Estimates, from a fitted model

Each compound, then its ML-estimated ion-clamped dielectric constant
Al0.41Be0.03Ga0.504In0.056N: 4.67
WTe0.05Se1.95: 12.5
Dy2Zr2O7: 4.23
AlPtSe2: 9.4
RbAg: 6.1
RbTaGeO5: 3.42
Fe4Re2O13: 7.1
germanium(II) chloride: 4.44
Ca3Er4O9: 3.63
Al0.8In0.2P: 7.6
Yb2Si2PbO8: 3.42
VPS4 (C2): 6.4
Al0.89In0.11N (P63mc): 4.36
Pb1.83Mg0.23Nb1.77O6.39: 5.7
Sn2Sb2Te4Se: 37.3
SH2Br2O3: 2.94
PbS0.4Se0.6: 19.6
HgNBr: 4.94
tin(II) metaphosphate (R3): 3.00
europium dibromide: 3.29
RbTiBr4Cl: 3.69
WI6: 8.4
Ba4Cl2Mn3O8: 4.45
Sm2CaSe4: 6.8
Pb3CuNb2O9: 6.0
NaSrF3 (Pm-3m): 1.93
Gd2CdO4 (I4/mmm): 4.22
GaSeS: 6.6
SrSi4O9: 2.64
rhenium tetrafluoride (P2/c): 2.76
SrCl0.5I1.5 (Fm-3m): 3.54
Sc2GeO4: 4.52